Estimates for ideal, clean interfaces

TaMoN(001) (P4/nmm)/IrSi(101) (Pnma)
functional: estimated r2SCAN+rVV10
ideal work of separation (W_sep): 1.8 J/m^2